ML estimates for materials that may not exist:

According to ML-r²SCAN, the (100) facet of Si3Ge3N8 (space group Pnma) has an ionization potential (IP) of 6.18 eV.
According to ML-r²SCAN+rVV10 with HSE06 band edges, the Y2SiO5(10-1) [C2/c]/Bi2O2Se(101) [I4/mmm] heterointerface has a valence-band offset (film minus the substrate) of -2.37 eV.
According to ML-r²SCAN, the (130) facet of HfTiZnN (hafnium titanium zinc nitride) (space group Cmcm) has a surface energy γ of 1.82 J m⁻².
According to ML-r²SCAN, C5H9NO2PbS (space group P21) has an electron band mass of 1.56 m_e.